Estimates, from a fitted model

# ML-estimated a lattice parameter [Å]; ML-estimated hardness [GPa]; ML-estimated formation enthalpy [eV per atom]; ML-estimated modulus of compression [GPa]; ML-estimated highest optical phonon frequency [cm^-1]
SrSi<sub>3</sub>Rh (I4mm, no. 107) = 4.273 6.4 -0.61 97 380
SrPdPb<sub>3</sub> (I4mm, no. 107) = 5.229 1.57 -0.46 51 150
Ba2SrMoO6 (R-3) = 6.73 5.8 -2.9 107 800
Sn<sub>2</sub>ZrS<sub>6</sub> (P4<sub>2</sub>/nmc, no. 137) = 3.968 2.39 -1.0 35.7 360
Al<sub>0.22</sub>Ga<sub>0.78</sub>N (F-43m, no. 216) = 4.198 16.9 -0.9 202 710
Dy<sub>3</sub>In<sub>2</sub>Ga<sub>3</sub>O<sub>12</sub> (Ia-3d, no. 230) = 12.34 11.8 -2.8 165 730
Ru<sub>5</sub>Rh<sub>3</sub>Pd<sub>2</sub> (Im-3m, no. 229) = 2.956 2.19 0.03 263 240
CoTbF<sub>6</sub> (R-3, no. 148) = 6.052 3.35 -3.2 19.3 630
K<sub>2</sub>TeO<sub>2</sub> (I4/mmm, no. 139) = 5.428 1.87 -1.5 30.9 570
Nd3Ni2B2V3 (I4/mmm) = 5.764 6.5 -0.29 100 580
LiNbSb2 (R-3m) = 5.485 3.60 -0.39 64 350
Se<sub>0.96</sub>Co<sub>0.04</sub>S<sub>2</sub> (P6<sub>3</sub>/mmc, no. 194) = 7.90 0.75 0.00 10.9 460
PdBr2.95Ge0.05 (P42/mnm) = 8.27 1.08 -0.41 17.0 260
NdNiAs (F-43m, no. 216) = 4.223 4.65 -1.1 101 220
SiTe<sub>3</sub>As (R-3, no. 148) = 7.07 1.43 -0.10 32.5 490
K<sub>3</sub>Li<sub>3</sub>Co<sub>2</sub>F<sub>12</sub> (Ia-3d, no. 230) = 9.26 2.78 -2.8 45.2 600